These calculated values have been blurred a little, so none is exact.

We consider substitutional As on Si site 2 (2 Ge and 2 Si neighbors) in layer 3 of the a-Ti$_{0.50}$(Si,Ge)0.50/Si$_{0.5}$Ge$_{0.5}$ interface (sample 12), for which the approximate HSE06 (Ansatz, unrelaxed) bulk-to-site segregation energy is -0.7 eV.
The approximate HSE06 + SOC prediction for the bulk-to-site segregation energy of P for Si in plane 5 (site 1, with 4 Si as neighbours) at a contact of amorphous Ti0.50Si0.50 on Si, sample 3 is 0.08 eV.
Q: What is the approximate HSE06 + SOC bulk-to-site segregation energy for the Se_Ge defect at film site 12 of the a-Ti$_{0.50}$(Si,Ge)0.50/Si$_{0.5}$Ge$_{0.5}$ contact (coordinated by 4 Ti and 2 Ge, wide sample 7)? A: about -2.21 eV.
The approximate r2SCAN (VASP, relaxed, spin orbit: False) functional places the bulk-to-site segregation energy for In substituting for Ge in plane 3 (site 4, 3 Ge and 1 Si neighbors) at the a-Ti$_{0.33}$(Si,Ge)0.67/Si$_{0.5}$Ge$_{0.5}$ interface, sample 3 at about -0.24 eV.
We report the approximate r2SCAN (VASP, unrelaxed) bulk-to-site segregation energy for P for Si in plane 2 (site 2, with 1 Zr and 4 Si as neighbours) at a contact of amorphous Zr0.50Si0.50 on Si, sample 2 as about 0.05 eV.
If approximate r2SCAN (VASP, unrelaxed, k points: 4, spin orbit: False) is used for the Sn-on-Si defect in atomic layer 2 (site 2, next to 4 Si atoms) of the Si/amorphous Ti$_{0.33}$Si$_{0.67}$ junction, sample 4, the resulting bulk-to-site segregation energy is 0.12 eV.
Within approximate r2SCAN (Ansatz, unrelaxed, k points: 4), the bulk-to-site segregation energy for B for Si in plane 2 (site 1, with 4 Si as neighbours) at a contact of amorphous Ti0.50Si0.50 on Si, sample 26 comes to -0.71 eV.
The approximate r2SCAN (VASP, relaxed) prediction for the bulk-to-site segregation energy of the B-for-Si substitution in layer 1 of a-Co$_{0.50}$Si$_{0.50}$/Si interface sample 4 (site 3, NN: 3 Co + 2 Si) is 0.42 eV.
Our approximate HSE06 + SOC estimate of the bulk-to-site segregation energy for the Sb-on-Si defect in atomic layer 4 (site 1, next to 4 Si atoms) of the Si/amorphous Ti$_{0.50}$Si$_{0.50}$ junction, sample 11 is 0.01 eV.
Note that the approximate HSE06 (VASP, unrelaxed, k points: 2) bulk-to-site segregation energy for the Al-for-Si substitution in layer 1 of a-Ti$_{0.50}$Si$_{0.50}$/Si interface sample 23 (site 1, NN: 1 Ti + 4 Si) is -1.10 eV.
Q: What is the approximate r2SCAN (Ansatz, on VASP's structure) bulk-to-site segregation energy for the As-on-Si defect in atomic layer 4 (site 1, next to 4 Si atoms) of the Si/amorphous Ti$_{0.33}$Si$_{0.67}$ junction, sample 3? A: about -0.45 eV.
